Compound  Space group  Case  Functional  Remark  Result
Cu₄Co₂Ga₈Mn₂Ba  R3m  -  ML-r2SCAN meta-GGA  -  predicted band gap 0.0 eV
Pd₃ScBa₂Sb₄  P-4m2  -  ML-r2SCAN+rVV10  -  shear modulus 28 GPa
junction between β-Ga₂O₃ and β-Ga₀.₅Al₁.₅O₃ on a (−201) β-Ga₂O₃ substrate  -  -  an ML model of a dielectric-dependent hybrid with spin–orbit coupling  this method failed a lab check  valence band discontinuity ΔE_v (positive if higher in the first layer) 0.4 eV
amorphous As46Si5Te49  -  -  ML-r2SCAN with HSE06's shift  a learned potential made the glass; this method failed a lab check  predicted optical band gap E_g from the Tauc plot 0.7 eV
Sn₂CdMgP₄  I-4  (110) surface  ML-r2SCAN meta-GGA  -  E_vac − E_VBM 5.6 eV
BL (IO)₂SeO₄  -  -  ML-r2SCAN+rVV10  this method failed a lab check  work of separation W_sep 0.39 J m-2
Au₂Ga  P1  -  ML-r2SCAN meta-GGA  -  predicted band gap 0.0 eV
junction between LaScO₃ and SrTi₀.₅Hf₀.₅O₃ on a (001) LaScO₃ substrate  -  -  an ML model of a dielectric-dependent hybrid with spin–orbit coupling  this method failed a lab check  conduction band discontinuity ΔE_c (positive if higher in the second layer) -1.7 eV
Be2(BO3)(NO3)  Ama2  -  ML-r2SCAN+rVV10  without LO-TO splitting  highest optical phonon frequency at Γ 1725 cm^-1
MgCd4Se5  P3m1  (10-13) surface  ML-r2SCAN meta-GGA  -  E_vac − E_VBM 6.0 eV
Ta₃Sb in contact with amorphous SiO₂  -  -  ML-r2SCAN meta-GGA  a learned potential made the glass  unrelaxed W_sep 0.4 J m-2
Ag(111)/Y₂O₃(110) interface  -  -  ML-r2SCAN+rVV10 with HSE06 band edges  -  n-type Schottky barrier height 2.8 eV
Ag₃Sr₂Sb₅  Cm  -  ML-r2SCAN meta-GGA  -  bulk modulus B_0 49 GPa
Zn₈Sc₃Zr₃  Cmcm  neutral Zn vacancy (V_Zn), under zinc-rich conditions  ML-r2SCAN meta-GGA  -  E_f 1.6 eV
Ni₁₀Co₄FeLa₂  Pm  Co–Ni exchange defect, charge: 0  ML-r2SCAN meta-GGA  -  site-exchange energy for two neighboring atoms -0.2 eV
BaS  P63mc  (11-20) surface  ML-r2SCAN meta-GGA  -  E_vac − E_VBM 4.3 eV